Surrogate-model predictions for real and hypothetical materials

At the ML-r²SCAN with HSE06 band edges level, an O-site vacancy in NdOBr (P4/nmm) (in the growth limit that most favours this defect) (remark: further charges may be stable) shows a formation energy (E$_{F}$ = E$_{g}$/2) of -1.03 eV.
According to ML-BEEF-vdW, on RPBE's structures, BaCu$_{4}$Te$_{2}$(041) surface (Cmmm) has a H adsorption energy (BEEF-vdW) of 0.31 eV.
At the ML-r²SCAN+rVV10 level, C$_{14}$H$_{13}$PS (P2$_{1}$) shows a Tr(κ$_{L}$)/3 of the isotopically pure material at 300 K (BTE, r2SCAN functional) of 1.44 W m-1 K-1.
According to ML-r²SCAN+rVV10 with HSE06 band edges, hexagonal BN(0001) contacted by cubic ScPt$_{3}$(111), fit 2 (remark: this method failed a lab check) has an electron Schottky barrier of 2.90 eV.